ML-r²SCAN predicts that Fe in dilute solid solution in zinc [Fm-3m] has a solution energy relative to the elemental solute of 0.48 eV.

ML-r²SCAN+rVV10 gives R-3m NaTlO2(10-14) on Fm-3m PbS(100), fit 2 (remark: this method failed a lab check) a work per unit area to separate the interface into two free surfaces of 0.71 J/m².

ML-r²SCAN gives Ga2(C2O4)(HPO3)2·4H2O [P-1] a CBM effective mass of 13.8 m₀.

ML-r²SCAN predicts that ErNiGa4 [P1] has an unscreened plasma frequency of 3.85 eV.

ML-HSE gives an O interstitial (O_i) in δ-lanthanum metaborate (remark: further charges may be stable) a trap level Et − Ev (+/0) of 0.91 eV.

ML-r²SCAN gives Gd3Si5 on ZnO(000-1) an interface energy per unit area of -3.69 J/m².

ML-r²SCAN predicts that a neutral O vacancy in CuSc3O6 [R3] (O-rich) has a formation energy E_f of 2.10 eV.

ML-HSE predicts that the (110) surface of Ba6Al3Br7Cl14 [C2/c] (from the bulk band edges) has an IP of 7.80 eV.